Surrogate-model predictions for known or invented materials

## SnCdMg2S4 [I-42m]
ML-r2SCAN results
largest shear d: 30.9 pC/N

## CoScZr [Imma]
ML-r2SCAN results
reflectance (450 nm): 54.9 %

## Mg2CaPd2 [Immm]
ML-r2SCAN results
reflectance (550 nm): 61.4 %

## KGaSe2O6 [Pnma]
ML-r2SCAN results
electronic polarisability: 14.4 Å³ per formula unit

## AlTb3P4O15 [P1]
ML-r2SCAN results
distance to the next valence band: 0.733 eV

## Zr6Nb3C2N7 [P-6m2]
ML-r2SCAN results
magnetic moment: 0.000 μB/atom

## C2H6NNi4RbS2 [P2_1/c]
ML-r2SCAN+rVV10 results
density: 3.38 g/cm³

## AlAs0.125Sb0.875/Hg0.625Mg0.375Se0.75Te0.25 heterojunction on AlAs0.875Sb0.125(001)
ML-HSE06 + spin-orbit coupling results
predicted second layer's gap: 0.73 eV

## TiBi2SrO6 [R3]
ML-r2SCAN results
predicted band gap with spin-orbit coupling: 2.77 eV

## ZnAg3O2 [P2_1/m]
ML-r2SCAN results
resistivity times mean free path along worst axis: 126 ×10⁻¹⁶ Ω m²

## Mg4O9P2 [P-1]
ML-r2SCAN and HSE06 results
strongest infrared line: 1064 cm-1

## Ag6CuNi12 [P-1]
ML-r2SCAN+U results
largest spin moment within a sphere: 0.89 μB

## InHgAsS [R3m]
ML-r2SCAN+rVV10 results
elastic constant (C13): 39 GPa

## Zr2NaN3 [Cmcm]
ML-HSE06 results
magnetic moment: 0.000 μB/atom

## GaInTi4C2 [P-6m2]
ML-r2SCAN results
least unscreened plasma energy over polarisations: 1.75 eV

## TaZrInO6 [P-31c]
ML-r2SCAN results
predicted band gap with spin-orbit coupling: 3.59 eV

## W3TiB4 [Pmm2]
ML-r2SCAN results
width of hyperbolic range: 0.000 eV

## InCdLa4Si6B8 [Amm2]
ML-r2SCAN results
permittivity at 633 nm (ε1): 3.2

## Ga2AlCoO6 [Cmc2_1]
ML-r2SCAN+U results
isochoric specific heat at 298 K: 0.548 J/(g K)

## Rh5Ga15Eu9Ba3 [Pm-3m]
ML-r2SCAN results
Young's modulus: 75 GPa

## In10Be3SrS19 [Imma]
ML-r2SCAN results
widest phonon gap: 68 cm-1

## PdLa2Sb3 [Cm]
ML-r2SCAN results
colour CIELAB (L*): 73.4

## Au3Bi15Ga2O30 [P-1]
ML-r2SCAN results
r2SCAN gap without the coupling: 1.91 eV

## Nb4SnRa6O18 [R-3m], Sn-site vacancy, Δμ at the growth limit of lowest defect ΔHf
ML-r2SCAN with HSE06 band edges results
remark: further charges may be stable
formation energy with Fermi level at valence band top (charge 0): 4.97 eV

## HfH glass (atomic ratio Hf:H = 77:23, density 2.467 g/cm³)
ML-r2SCAN+rVV10 results
remark: a learned potential made the glass
mean bond length: 2.542 Å

## Sn6Pd4Sr [P-6m2]
ML-r2SCAN results
rms Fermi velocity: 6.49 ×10⁵ m/s

## Ga4Mn8CN3 [P-3m1]
ML-r2SCAN results
Young's modulus: 186 GPa

## Ti2AsSe [P63/mmc]
ML-r2SCAN results
absorption of a small sphere in water (700 to 1350 nm): 7.17 μm²/μm³

## Ba3NaSbO6 [R-3c]
ML-r2SCAN results
electron mass (along c): 0.45 m_e

## Sb8Te4SeS7 [R-3m]
ML-r2SCAN+rVV10 and r2SCAN results
strongest infrared line's intensity: 8428 km/mol

## Rh4Ni5Pt [C2/m]
ML-r2SCAN results
spin polarisation of current: 15 %

## AlNi5Se2 [I4/mmm]
ML-r2SCAN+rVV10 results
longitudinal sound speed: 4.04 km/s